AuTlF₄ [No. 144] by ML-r2SCAN meta-GGA → theoretical minimum κL 0.46 W/m-K
Ca4GeAuN2 [P-6m2] by ML-r2SCAN meta-GGA → ρ × λ (worst axis) 342 ×10⁻¹⁶ Ω m²
MgAu₂(MoO₄)₄ [No. 43] by ML-HSE06 hybrid DFT → optical index n 1.9
Na3InSe3 [P2/m] by ML-r2SCAN+rVV10 shifted to the HSE06 gap → photon energy hν at the 1 per micron onset of direct absorption 2.7 eV